1. Mn2Pd5As (space group Pbam): ML-r2SCAN ε″(633 nm) 24.4